Learned estimates of DFT results for real and hypothetical materials

ML-r²SCAN+rVV10 predicts that C$_{14}$H$_7$N$_3$O$_6$ (P2/c) has an estimated band gap of 2.05 eV.
ML-r2SCAN meta-GGA predicts that Mg$_2$Ag$_8$Te (Imm2) has an estimated band gap of 0.00 eV.
ML-r2SCAN meta-GGA gives Zr$_2$Ni$_7$P$_4$ (Pmn2$_1$) an estimated band gap of 0.00 eV.
ML-r2SCAN meta-GGA gives Mg$_5$Ga$_6$O$_{14}$ (Cmc2$_1$) an estimated band gap of 3.34 eV.